Rough figures, taken from calculations and perturbed at random

Calculations on substitutional tungsten on the hafnium sublattice paired with a missing oxygen atom in monoclinic HfO2 with approximate HSE06 yield a thermodynamic +4/+3 level above the valence band of 2.42 eV.